Properties predicted by machine learning for materials that may not exist (not calculations)

With ML-r²SCAN, we obtain for a Nb3Au/α-Ga2O3 (0001) Schottky contact an interface energy of -1.02 J/m².
With ML-PBEsol, we obtain for Mg3OsO6 (Ia-3) a shear modulus of 71 GPa.
Calculations on the dilute limit of Ca doping in Pt (P6_3/mmc) with ML-r²SCAN yield a heat of solution from its element of -2.18 eV.
With ML-r²SCAN, we obtain for a-SiO2/a-HfO2 (oxide layer: 50% Ba + 50% Tl) (remark: a learned potential made the glass; this method failed a lab check; the HfO2 is largely crystalline) a threshold shift of -1.284 V.
Calculations on P42/mnm MoO2(001) on R-3m GeSb2Te4(0001) with ML-r2SCAN+rVV10 with HSE06 band edges (remark: this method failed a lab check) yield an electron barrier of -0.18 eV.
With ML-HSE06 with spin–orbit coupling, we obtain for an AlGaN (Al content 18.75%)/In0.125Al0.5Ga0.375N heterostructure, coherently strained to (0001)-oriented GaN (remark: this method failed a lab check) a hole barrier from the first layer into the second of 0.04 eV.
Calculations on IrLa3Rh2Ta4Zr8 (Cmcm) with ML-r²SCAN yield a plasma frequency of 2.72 eV.
With ML-r²SCAN, we obtain for BF6Li (P312) a hole mass of 18.3 m_e.
With ML-r²SCAN, we obtain for a-Ti0.53Si0.38Sr0.09O1.743N0.111 (remark: a learned potential made the glass) a formation energy of -2.88 eV/atom.
With ML-r2SCAN+rVV10, we obtain for a (102)-oriented surface of BiLaMgSn (Pmmm) a work function of 3.57 eV.
Calculations on the ThNi2 (10-10)/Sr2GeSe4 (100) contact with ML-r2SCAN+rVV10 with HSE06 band edges (remark: this method failed a lab check) yield an electron barrier of 0.64 eV.
With ML-r²SCAN, we obtain for a (001)-oriented surface of Al3P4Pt5Sn15Zn (C2/m) a work function of 4.52 eV.
With ML-r²SCAN, we obtain for the dilute limit of Si doping in face-centered cubic Pd a heat of solution from its element of -1.83 eV.
Calculations on S_P in HgMgP4Si2 (I-4) with ML-DD-RSH-CAM (remark: further charges may be stable) yield a transition level above valence band (+1/0) of 2.01 eV.
With ML-r²SCAN, we obtain for Al6Pd5Ta4Zn2 (R-3m) a shear modulus of 75 GPa.
With ML-r²SCAN, we obtain for CaGeLa2N (P4/mmm) a bulk modulus of 74 GPa.
With ML-HSE06, we obtain for P vacancy in C9H5P3 (P21/c) (remark: further charges may be stable) a transition level above valence band (0/-1) of 2.12 eV.
Calculations on AuGaH6Rb2 (Cm) with ML-r²SCAN yield a hole mass of 2.07 m_e.
Calculations on Ag3Pd2Y3 (P-62m) with ML-r2SCAN+rVV10, quasi-harmonic to first order yield a mean linear thermal expansion at 300 K by r2SCAN of 13.6 10⁻⁶/K.
Calculations on N_O in CaO10S3 (P2_1/c) with ML-r2SCAN with HSE06 band edges (remark: further charges may be stable) yield a transition level above valence band (0/-1) of 2.35 eV.
With ML-r²SCAN, we obtain for crystalline Hf3Au on a-ZrO2 (remark: a learned potential made the glass) a unrelaxed work of separation of 4.36 J/m².
With ML-r²SCAN, we obtain for AlAu3Be4PdRh (Amm2) an estimated band gap of 0.00 eV.
With ML-r2SCAN+U+rVV10, we obtain for Cl4I2Na2W (I4/mmm) a formation energy of -1.23 eV/atom.
With ML-r2SCAN+rVV10, we obtain for Sn (101) on top of Nb3Te4 (10-10) (remark: this method failed a lab check) a work of separation of 1.17 J/m².
Calculations on CoO3Te (P6_3/mmc) with ML-r2SCAN+U yield an estimated band gap of 2.33 eV.
Calculations on amorphous 86.9SiO2-8.4TiO2-4.7Al2O3 (mol%) with an ML model of a learned potential yield a density of 2.23 g/cm³.
With ML-r2SCAN+U, we obtain for a (010)-oriented surface of Ba2BiCoO5 (Cmc2_1) (from the bulk band edges) an ionization potential of 4.94 eV.
With ML-r2SCAN+rVV10, we obtain for InSn3Te4 (P4/mmm) a shear modulus of 23.4 GPa.
Calculations on Au2Cl6Pa (P2_1/c) with ML-r2SCAN+rVV10 yield an electron effective mass of 12.8 m_e.
With ML-r²SCAN, we obtain for Re on GaN(10-10) an interface energy of 2.60 J/m².
With ML-r2SCAN+rVV10, we obtain for PbS3SeSnSr2 (Cm) an estimated band gap of 1.07 eV.
With ML-r2SCAN+U, we obtain for Cr7K2Nb9O37V2 (I4mm) a hole mass of 14.1 m_e.